| Compound | Symmetry | Theory | Result |
|---|---|---|---|
| AlZnBa2 | R3m | ML-r2SCAN+rVV10 | DOS at the Fermi level 0.66 per eV per atom |
| AlIn3Sc4 | P4/mmm | ML-r2SCAN | lightness (L*) 75.1 |
| ZnMo7 | R-3m | ML-r2SCAN | ρ 9.9 g/cm^3 |
| ZnBeGe2As4 | I-4 | ML-r2SCAN | largest squared thickness coupling factor 0.12 % |
| Cu2TmSi2 | I4/mmm | ML-r2SCAN | plasmonic FOM (−Re ε/Im ε) at 633 nm 0.02 |
| YAg3S3 | P-31m | ML-r2SCAN | in-plane (ab) electron effective mass 0.270 m₀ |
| Ti5Y2Hf4 | P2/m | ML-r2SCAN | cohesive energy E_c including the spin-orbit interaction 4.94 eV per atom |
| Hf8LaAs2P4N | P4mm | ML-r2SCAN | second-order elastic constant C13 81 GPa |
| BiLa3S6 | Cmc21 | ML-r2SCAN+rVV10 | splitting between the lowest and second-lowest conduction bands 0.13 eV |
| RuCoRbF6 | P-1 | ML-r2SCAN+U | density of states effective mass for electrons 19.9 m₀ |
| Sb2Se5 (antimony(V) selenide) | Pbam | ML-r2SCAN | ΔE(VB1–VB2) 0.003 eV |
| W2ZnHfY2N8 | C2/m | ML-r2SCAN + SOC | r2SCAN E_g w/ SOC 1.99 eV |
| Zn4CuIr3Y2 | P-4m2 | ML-r2SCAN | reflectivity at 450 nm 56.4 % |
| β-tricadmium tellurate | - | ML-r2SCAN | band gap E_g neglecting spin-orbit coupling (r2SCAN) 1.49 eV |
| Y2ScMn2B6Mo4 | P21/m | ML-r2SCAN | ε_2 at 1 eV excluding the intraband (Drude) term 36.0 |
| GaSc2F9 | P-3m1 | ML-r2SCAN | band gap E_g neglecting spin-orbit coupling (r2SCAN) 7.11 eV |